# Values estimated by a neural network for materials that may not exist (not calculations)

ML-r2SCAN meta-GGA gives zirconium-tungsten-tantalum-silicon glass (31 at.% Zr, 27 at.% W, 12 at.% Ta and 30 at.% Si) (remark: a learned potential made the glass) a formation energy of -0.27 eV/atom.